According to ML-DFT (r2SCAN), Co5Pd2 [C2/m] has a modulus of rigidity of 75 GPa.
According to ML-DFT (r2SCAN), RuAl on Si(110) has a specific interfacial energy of 0.1 J/m².
At the ML-r2SCAN with HSE06 band edges level, HfRh on O-terminated diamond(001) (remark: this method failed a lab check) shows an electron injection barrier of 3.2 eV.
At the ML-r2SCANh level, BiScO4 [P2/c] (remark: without LO-TO splitting) shows a top zone-centre optical mode of 692 cm⁻¹.